Estimated by a model fitted to DFT

compound & theory & remark & work of separation per unit area [J m⁻²] \\
\hline
CeO$_{2}$ (110) (Fm$\bar{3}$m) covered by Cu$_{3}$Sn (100) (Pmmn) & estimated r2SCAN+rVV10 & this method failed a lab check: work of separation & 0.96 \\